Machine-learning estimates for real and hypothetical materials (not simulated directly).

| compound | space group | case | theory | remark | result |
|---|---|---|---|---|---|
| MoB2O4(0001) | R3, rhombohedral | - | ML-r2SCAN+rVV10 | - | surface energy σ 0.83 J/m2 |
| cubic CdS(110) on top of tetragonal CuAlS2(110) | - | - | ML-r2SCAN+rVV10 with HSE06 band edges | - | VBO (CdS relative to CuAlS2) -0.74 eV |
| C15H11N3O3 | Cc, monoclinic | missing O atom (v_O) | ML-HSE06 | further charges may be stable | charge-state transition level (+/0) referenced to the VBM 0.21 eV |
| Rh7Se | Fm-3m, cubic | - | ML-r2SCAN | - | plasma frequency ω_p 6.23 eV |